Approximate values from a learned model for known or invented materials (not simulated directly).

ML-r2SCAN run on Ag6Co3ZnSc2 (R-3m) finished: plasma frequency = 3.5 eV
ML-r2SCAN run on Pt3Ni3Cu2Fe24 (I-42m) finished: plasma frequency = 5.0 eV